Predictions of a model fitted to DFT for known or invented materials (not first-principles results)

When a-(P2O5)0.342(TeO2)0.658 is calculated with ML-r2SCAN with HSE06's shift (remark: a learned potential made the glass; this method failed a lab check), the predicted Tauc bandgap Eg is 3.79 eV.
When the Li interstitial in monoclinic Mn2(S2O5)(SO3)2 (C2/c) is calculated with ML-DD-RSH-CAM (remark: further charges may be stable), the (+/0) CTL above the VBM is 4.58 eV.